Surrogate-model predictions

wurtzite AlN in P63mc, substitutional In on the Al site and the C interstitial on neighbouring sites by estimated HSE06 => binding energy associated with In_Al(0) + C_i(-1) → In_Al–C_i(-1) 0.22 eV
α-Al2O3 in R-3c, nearest-neighbor pair of interstitial O and C at an O site by estimated HSE06 => binding energy when E_F lies at the conduction band's bottom -0.45 eV
polar orthorhombic HfO2, extra N atom between lattice sites in the first coordination shell of Lu substituting for Hf by ML-estimated HSE06 (remark: shallow levels aren't counted) => -1/-2 level, VBM-referenced 2.81 eV
SnO2 in P42/mnm, Ge migration by the interstitial mechanism, rutile, charge +2 by ML-r2SCAN => rate-limiting migration barrier 1.11 eV
zinc-blende ZnSe in F-43m, nearest-neighbour pair of Ga on the Zn sublattice and Ta at a site normally held by Zn by ML-predicted HSE06 (remark: shallow levels aren't counted) => thermodynamic charge transition level (+1/0) from the valence band 1.96 eV
zircon-type ZrSiO4, 1NN complex of the Sr_Zr substitutional defect with Re occupying one Si site by estimated HSE06 (remark: shallow levels aren't counted) => +1/0 level, VBM-referenced 2.93 eV
wurtzite ZnO, nearest-neighbour configuration of Hf at a site normally held by Zn and Nb substituting for Zn by ML-predicted HSE06 => stabilization energy of the pair in Hf_Zn(+2) + Nb_Zn(+1) + e⁻ → Hf_Zn–Nb_Zn(+2) -0.37 eV
ZnS in F-43m, vacancy-mediated Sb diffusion, zinc-blende, on Zn's site, paired with a vacancy of Zn, charge +1 by ML-estimated r2SCAN => migration energy 1.91 eV
hexagonal GaN, one Cl atom in place of a host N atom as a nearest neighbour of Mg on the Ga sublattice by ML-predicted HSE06 => binding energy (positive if they attract) (between neutral defects) 4.14 eV
3C-SiC in F-43m, Cl occupying one C site and the C-on-Si substitution on neighbouring sites by estimated HSE06 => complex binding energy with E_F at mid-gap 1.85 eV
zinc-blende CdTe, La on Cd's site next to interstitial Li by surrogate HSE06 => binding energy of the neutral pair -0.24 eV
α-quartz SiO2, Ge occupying one Si site as a nearest neighbour of interstitial Li by surrogate HSE06 => binding energy in the neutral charge state 1.8 eV